Estimates only: a machine-learned model predicted what each named method would give, and no value below is a calculation or measurement. Some random noise has been added.

For a monovacancy with one Bi and three As substituted in its first shell in α-germanium, ML-predicted HSE gives the vacancy-dopant cluster binding energy (amount by which the neutral cluster lies below all its isolated neutral parts) as about 6.35 eV.
If you need the relaxed separation work for Fe(110)/Zr-terminated ZrB2(0001) (aluminium diboride structure) with Si impurities at 3.8e14 cm⁻² between film and substrate (remark: this method has passed no lab check, and failed one on pairs that react), ML-predicted r2SCAN+rVV10 gives 4.5 J m⁻².
For reference, the ML-predicted HSE Eb for neutral defects (positive = bound) for a pair made of substitutional fluorine and substitutional copper in diamond-cubic germanium (Fd3̄m) is about 1.1 eV.
For a system consisting of the Pt–Fe complex (PtGe–FeGe) in zinc-blende Si0.5Ge0.5 (chemically ordered alloy), the ML-predicted HSE binding energy of the complex for neutral pair from neutral constituents (> 0 is attractive) is 0.21 eV.
When one Al atom in place of a host Si atom at the junction of ScPd3 and Si(111) (remark: an idealized interface) is treated with ML-predicted r²SCAN, the segregation energy is -1.29 eV.
Next is the Au(111)/SrO(001) (rock salt structure) stack with 2.3 F atoms per square nanometre between the layers (remark: not checked against measurements), where ML-predicted r²SCAN puts the film-substrate work of separation (including relaxation, with the impurity remaining on the surface where it is more stable) at 0.46 J m⁻².
ML-predicted HSE | a vacancy whose nearest neighbours include two Te and two S in Si-I | cluster binding energy (isolated neutral vacancy and dopants minus the neutral cluster) | about 11.00 eV
System: the Nb(110)/BaF2(110) (fluorite structure) junction incorporating a sheet density of 1.3e15 N atoms per cm² (remark: this method failed a lab check: a work of adhesion's change between two substrates); functional: ML-predicted r2SCAN+rVV10; separation energy per unit area (after relaxation, impurity kept on the side that minimizes the energy): about 0.7 J m⁻².
In the ML-predicted HSE description of a vacancy whose nearest neighbours include two Mg in α-germanium with one Ta atom in an interstitial position attached (remark: all defects neutral), the stepwise interstitial binding energy is about 1.7 eV.
In the case of Bi on C's site next to interstitial Mo in 4H-SiC (P63mc), the binding energy of the complex (neutral defects, energy cost of separating the pair) from ML-predicted HSE is 0.8 eV.
Result for a single O interstitial sitting between the Sr (fcc) film and the Si(100) surface (remark: an idealized interface), ML-predicted r²SCAN level, segregation energy per atom (most stable interface position minus a position inside the semiconductor): -2.9 eV.
Note on a Cr–S defect pair (Cr_{i}–S_{i}) in zinc-blende GaP (#216): binding energy Eb (> 0 is attractive) for neutral pair from neutral constituents with ML-predicted HSE is 1.93 eV.
Note that the ML-predicted HSE interstitial detachment energy (cost of moving the added interstitial far from the cluster, all species neutral) for Zn at an interstitial site attached to the dopant-decorated vacancy ZnV in silicon is 4.54 eV.
When a single Ag interstitial at the buried interface of a-Tm0.9Zn0.1O1.45-covered Ge(100) (remark: an idealized interface; a learned potential made the glass) is treated with ML-predicted r²SCAN, the bulk-to-interface transfer energy (dopant energy at the best interface site minus that in the semiconductor) is about -1.6 eV.
